# Learned estimates of DFT results for real and hypothetical materials

| compound | symmetry | functional | result |
|---|---|---|---|
| NiFeO2 | P1 | ML-HSE06 | electronic dielectric constant 5.56 |
| NaMnP4O12 | C2/m | ML-r²SCAN+U and HSE06 | electronic dielectric constant 2.50 |
| Y3HoH8Br4O8 | P21/m | ML-HSE06 | electronic dielectric constant 3.27 |
| CsAgPSe3 | P21/c | ML-HSE06 | electronic dielectric constant 5.02 |
| Ga2O(PO4) | C2/c | ML-r²SCAN+U and PBEsol+U | electronic dielectric constant 3.66 |
| LiAl3In3Br13 | C2/m | ML-r2SCAN | optical dielectric constant calculated with r2SCAN 3.48 |
| Li2Ge2Se3 | C2/c | ML-r2SCAN | optical dielectric constant calculated with r2SCAN 9.5 |
| CuSe2O5 | C2/c | ML-HSE06 | electronic dielectric constant 3.59 |